These calculated values have been blurred a little, so none is exact.

Density functional theory with approximate HSE06 hybrid DFT puts the segregation energy (from the interior of Si) for the H interstitial at the interface between Ge and the Si(111) substrate (1.95×10¹⁴ per cm²) at -0.02 eV.
For tetragonal Ga2AsP(100) [zincblende (110)] on monoclinic Ga2O3(100), the work of separation at the approximate r²SCAN+rVV10 level of theory is about 1.2 J/m².
The approximate r2SCAN meta-GGA data give the binding energy (positive if they attract) (Mg_Al(-1) + N_O(+1) → Mg_Al–N_O(0)) for the complex formed by a Mg substitutional on Al and a N substitutional on O in θ-aluminum oxide as about 0.48 eV.
For a CdCl2/MoSTe heterobilayer, we find the approximate r²SCAN+rVV10 with HSE06 band edges electron barrier from the lower sheet into the upper to be -0.21 eV.
Evaluating the hole barrier from the lower sheet into the upper for a BiTeCl/MoTe2 heterobilayer (remark: unreliable, as it has next to no gap; this method failed a lab check: barrier for holes) with approximate r²SCAN+rVV10 with HSE06 band edges gives about 1.78 eV.
For the gallium impurity occupying silicon site 1 in plane 3, surrounded by 4 Si, at an amorphous Ti0.50Si0.50 contact on silicon (sample 7), we find the approximate r²SCAN (VASP, relaxed) segregation energy from the bulk to be -0.82 eV.
Property: electron barrier from the first layer into the second; system: the junction between LaxY1−xScO3 (x = 0.5) and SrGeO3, pseudomorphic on SrTiO3(001) (remark: this method failed a lab check: barrier for electrons); approximate dielectric-dependent hybrid + spin-orbit coupling value: -4.05 eV.
Approximate r2SCAN meta-GGA puts the transition level above valence band (+2/+1) for S on N's site next to Sn on Ga's site in wurtzite GaN (P63mc) at 2.2 eV.
For Cl on O's site next to Y on Al's site in α-Al2O3 (R-3c), approximate r2SCAN meta-GGA gives the lowest energy found relative to the nearest pair (charge +1, 3.43 Å apart) as 0.21 eV.
Note on the complex formed by a F substitutional on O and a Ti substitutional on Zr in monoclinic zirconium dioxide (#14): lowest energy found relative to the nearest pair (charge +1, 5.02 Å apart) with approximate r2SCAN meta-GGA is about 0.14 eV.
Within the approximate r²SCAN+rVV10 with HSE06 band edges approximation, the conduction offset (film less substrate) for the cubic PbTiO3(100)/orthorhombic Bi2TeO6(010) heterojunction takes the value about 1.22 eV.
